compound & functional & remark & conduction band step from the first layer to the second layer [eV] \\
\hline
ZnCdSe (Zn fraction 0.4375)/Al$_{0.1875}$Ga$_{0.8125}$As$_{0.875}$P$_{0.125}$ heterojunction, (110) orientation, at the in-plane lattice constant of Ge & ML-HSE06 + spin-orbit coupling & this method failed a lab check & 0.53 \\
Hg$_{0.625}$Cd$_{0.375}$S$_{0.3125}$Se$_{0.6875}$/GaPSb (Sb fraction 0.875) heterojunction, (001) orientation, at the in-plane lattice constant of InSb & ML-HSE06 + spin-orbit coupling & this method failed a lab check & 0.71 \\
Al$_{0.125}$Ga$_{0.875}$As$_{0.875}$Sb$_{0.125}$/InAlP (In fraction 0.9375) heterojunction, (110) orientation, at the in-plane lattice constant of GaAs$_{0.875}$Sb$_{0.125}$ & ML-HSE06 + spin-orbit coupling & this method failed a lab check & -0.03 \\
In$_{0.25}$Ga$_{0.75}$As$_{0.125}$Sb$_{0.875}$/InGaSb (In fraction 0.25) heterojunction, (110) orientation, at the in-plane lattice constant of Cd$_{0.875}$Mg$_{0.125}$Se & ML-HSE06 + spin-orbit coupling & this method failed a lab check & 0.16 \\
GaAs/In$_{0.25}$Al$_{0.4375}$Ga$_{0.3125}$As heterojunction, (001) orientation, at the in-plane lattice constant of GaAs & ML-HSE06 + spin-orbit coupling & this method failed a lab check & 0.16 \\
HgZnS (Hg fraction 0.5)/In$_{0.75}$Al$_{0.25}$As$_{0.9375}$P$_{0.0625}$ heterojunction, (001) orientation, at the in-plane lattice constant of InP & ML-HSE06 + spin-orbit coupling & this method failed a lab check & 0.35 \\
ZnCdSe (Zn fraction 0.4375)/In$_{0.125}$Al$_{0.75}$Ga$_{0.125}$As$_{0.75}$Sb$_{0.25}$ heterojunction, (001) orientation, at the in-plane lattice constant of GaAs & ML-HSE06 + spin-orbit coupling & this method failed a lab check & 0.65 \\
AlGaSb (Al fraction 0.5)/In$_{0.6875}$Al$_{0.125}$Ga$_{0.1875}$As$_{0.6875}$Sb$_{0.3125}$ heterojunction, (001) orientation, at the in-plane lattice constant of GaSb & ML-HSE06 + spin-orbit coupling & this method failed a lab check & -1.02 \\
In$_{0.375}$Al$_{0.625}$As$_{0.25}$Sb$_{0.75}$/AlSb heterojunction, (001) orientation, at the in-plane lattice constant of GaSb & ML-HSE06 + spin-orbit coupling & this method failed a lab check & 0.18 \\
In$_{0.625}$Ga$_{0.375}$As$_{0.875}$Sb$_{0.125}$/InGaAs (In fraction 0.5625) heterojunction, (001) orientation, at the in-plane lattice constant of GaSb & ML-HSE06 + spin-orbit coupling & this method failed a lab check & 0.03 \\
InGaAs (In fraction 0.4375)/In$_{0.125}$Al$_{0.8125}$Ga$_{0.0625}$As$_{0.8125}$P$_{0.1875}$ heterojunction, (110) orientation, at the in-plane lattice constant of InP & ML-HSE06 + spin-orbit coupling & this method failed a lab check & 0.72 \\
HgZnSe (Hg fraction 0.5625)/AlAsSb (Sb fraction 0.5) heterojunction, (001) orientation, at the in-plane lattice constant of GaSb & ML-HSE06 + spin-orbit coupling & this method failed a lab check & 1.24 \\
Ge/Zn0.25Mg0.75S0.6875Se0.3125 on GaAs(110) & ML-HSE06 + spin-orbit coupling & this method failed a lab check & 0.30 \\
InAlSb (In fraction 0.75)/AlGaP (Al fraction 0.9375) heterojunction, (001) orientation, at the in-plane lattice constant of In$_{0.75}$Ga$_{0.25}$Sb & ML-HSE06 + spin-orbit coupling & this method failed a lab check & -0.71 \\
Al$_{0.75}$Ga$_{0.25}$As$_{0.5625}$Sb$_{0.4375}$/AlAsSb (Sb fraction 0.25) heterojunction, (001) orientation, at the in-plane lattice constant of AlAs$_{0.375}$Sb$_{0.625}$ & ML-HSE06 + spin-orbit coupling & this method failed a lab check & -0.23 \\
In$_{0.1875}$Ga$_{0.8125}$As$_{0.6875}$Sb$_{0.3125}$/GaPSb (Sb fraction 0.75) heterojunction, (001) orientation, at the in-plane lattice constant of InP & ML-HSE06 + spin-orbit coupling & this method failed a lab check & 0.50 \\